# Values estimated by a neural network for materials that may not exist (not first-principles results)

According to ML-HSE06+D3, In2SeS (space group Ama2, No. 40) has an estimated energy band gap of 1.49 eV.

According to ML-r2SCAN, TiAl3B8 (titanium aluminum boride) (space group P6/mmm, No. 191) has a modulus of rigidity (G) of 140 GPa.

According to ML-r2SCAN, the (100) face of SrTi6O13 (strontium titanium oxide) (space group P-1, No. 2) (from the bulk band edges) has an E_vac − E_VBM of 7.39 eV.

At the ML-r2SCAN+rVV10 with HSE06 band edges level, Pm-3m Sc3InN(100) on Cmce BaB2Se6(001) (remark: this method failed a lab check) shows a ΦBn of 1.05 eV.

According to ML-HSE06, Cs2HfBr6 (cesium hexabromohafnate) (space group Fm-3m, No. 225) has a clamped-ion dielectric permittivity ε(∞) of 3.19.

According to ML-r2SCAN, Sc2SrNa2Ge5O14 (space group C2/c, No. 15) has a mh of 4.3 m₀.

At the ML-r2SCAN level, PdO2 (space group Pa-3) shows an unscreened plasma frequency of 1.79 eV.

According to ML-r2SCAN+U, the (011) face of MnCrO4 (manganese(II) chromate) (space group Cmcm, No. 63) (from the bulk band edges) has an E_vac − E_VBM of 6.62 eV.

At the ML model of a dielectric-dependent hybrid + SOC level, lanthanum aluminate/La0.5Bi0.5Al0.25Sc0.75O3, (001) orientation, at the in-plane lattice constant of Na0.5Ag0.5TaO3 (remark: this method failed a lab check) shows a CBO (La0.5Bi0.5Al0.25Sc0.75O3 relative to LaAlO3) of -0.87 eV.

At the ML-r2SCAN level, Al2MgAs2Se7 (space group R32, No. 155) shows a static εr of 11.2.

According to an ML model of a dielectric-dependent hybrid + SOC, lanthanum scandate/KNbxSb1−xO3 (x = 0.25), (001) orientation, at the in-plane lattice constant of KTaO3 (remark: this method failed a lab check) has a CBO (KNb0.25Sb0.75O3 relative to LaScO3) of -3.69 eV.

According to ML-r2SCAN+rVV10, tantalum-germanium-selenium glass (33 at.% Ta, 30 at.% Ge and 37 at.% Se) (remark: a learned potential made the glass) has a formation energy per atom (E_form) of -0.41 eV per atom.

At the ML-r2SCAN level, the (012) face of Mg3CuTe8 (magnesium copper telluride) (space group Pmma, No. 51) shows a C adsorption energy (r2SCAN) of 4.14 eV.

At the ML-r2SCAN+U and HSE06 level, CrVSc2S2O12 (space group Pnma, No. 62) shows a clamped-ion dielectric permittivity ε(∞) of 3.41.

At the ML-r2SCAN on a learned potential's paths level, migration of the Bi interstitial in CaBi2Si2 (calcium bismuth silicide) (space group I4/mmm, No. 139) (path: the easiest) shows a migration energy barrier of 0.15 eV.

According to ML-r2SCAN and r2SCAN+rVV10, BaB3N3F2 (space group P-3, No. 147) has a static εr of 7.3.

According to ML-r2SCAN+rVV10, C4H8Cl2O2Sn (space group P21/c, No. 14) has a mh of 4.9 m₀.

According to ML-r2SCAN, In44.5O32.7N22.7 glass (remark: a learned potential made the glass) has an εs of 19.3.

At the ML-r2SCAN with HSE06 band edges level, O incorporated on the N sublattice (O_N) in BeSiN2 (beryllium silicon nitride) (space group Pna21, No. 33) (remark: further charges may be stable) shows a (+/0) level relative to the valence band maximum of 5.23 eV.

At the ML model of a dielectric-dependent hybrid + SOC level, silver tantalate/strontium titanate, (001) orientation, at the in-plane lattice constant of GdScO3 (remark: this method failed a lab check) shows a VBO (AgTaO3 relative to SrTiO3) of 0.29 eV.

According to ML-r2SCAN+rVV10, Tl(0001) on Sr-ended SrHfO3(010) (orthorhombic perovskite structure) (remark: this method failed a lab check) has a reversible work per unit area to separate the interface into two free surfaces of 0.57 J m⁻².

At the ML-r2SCAN level, Ti3V8Al (space group P3m1) shows an estimated energy band gap of 0.00 eV.

At the ML-r2SCAN+rVV10 level, the (120) face of HgCd2ZnSe4 (mercury cadmium zinc selenide) (space group Pmn21, No. 31) (from the bulk band edges) shows an E_vac − E_VBM of 5.79 eV.

At the ML-r2SCAN+rVV10 level, Cmcm nickel monoboride (010) deposited on Pnma SrNbO3 (100) (remark: this method failed a lab check) shows a work per unit area to separate the interface into two free surfaces of 2.08 J m⁻².